Values estimated by a neural network for real and hypothetical materials (not first-principles results):

Formula & Space group & Theory & Hole eff. mass (ab plane) [m₀] \\
\hline
NbHfScO$_{6}$ & I4$_{1}$/a & ML-r2SCAN & 2.49 \\
YNiCrO6 & P-31c & ML-r2SCAN+U & 4.1 \\
Ba$_{2}$FLa$_{3}$O$_{12}$Si$_{3}$ & P6$_{3}$/m, No. 176 & ML-r2SCAN & 9.4 \\
O$_{6}$Ru$_{2}$Zn & P4$_{2}$/mnm, No. 136 & ML-r2SCAN & 2.20 \\
C$_{2}$K$_{2}$O$_{6}$Sr & R$\bar{3}$m, No. 166 & ML-r2SCAN & 1.56 \\
BrSbSrZn & R$\bar{3}$m, No. 166 & ML-r2SCAN+rVV10 & 0.35 \\
RaBi2Ta2O9 & I4/mmm & ML-r2SCAN & 1.67 \\
As$_{2}$Zn & P4$_{3}$2$_{1}$2, No. 96 & ML-r2SCAN & 0.71 \\
C$_{2}$O$_{5}$Sc$_{3}$Y$_{3}$ & P6$_{3}$/mmc, No. 194 & ML-r2SCAN & 0.36 \\
RbTm3Cr2O8(OH)6 & R-3m & ML-r2SCAN & 2.14 \\
B$_{2}$BaGeO$_{6}$ & R$\bar{3}$, No. 148 & ML-r2SCAN & 2.69 \\
AgC$_{2}$LuO$_{6}$ & P$\bar{4}$2$_{1}$m, No. 113 & ML-r2SCAN & 7.0 \\
InGeAsS & P3m1 & ML-r2SCAN+rVV10 & 1.29 \\
IrLaO$_{6}$Ti & P312, No. 149 & ML-r2SCAN+U & 5.5 \\
Be$_{3}$Cr$_{12}$Ga$_{2}$Se$_{24}$ & I$\bar{4}$m2, No. 119 & ML-r2SCAN & 2.47 \\
HgSrTe$_{2}$ & P6$_{3}$, No. 173 & ML-r2SCAN+rVV10 & 0.98 \\